Approximate values from a learned model for known or invented materials (not calculations):

ML-r2SCAN meta-GGA predicts that Ca2HfAl2Tc3Pd9 (P4mm) has a 13 component of the elastic stiffness tensor in Voigt notation of 109 GPa.
ML-r2SCAN+U predicts that Ba₂VZn₃Cr₂F₁₇ (C2/c, #15) has a 33 component of the elastic stiffness tensor in Voigt notation of 114 GPa.